Machine-learning estimates, not calculations

| Crystal | Theory | Remark | Work of separation [J/m²] |
|---|---|---|---|
| titanium(0001)/sodium oxide (111) (antifluorite type) stack | ML-predicted r2SCAN+rVV10 | this method failed a lab check: a work of adhesion's change between two substrates | 1 |
| cubic iridium(111) deposited on C15 YRh2(110) | ML-predicted r2SCAN+rVV10 | - | 4.3 |